# Values estimated by a neural network for materials that may not exist

## AlSr2 (space group P-3m1), (0001) surface
ML-r²SCAN results
workfunction: 2.59 eV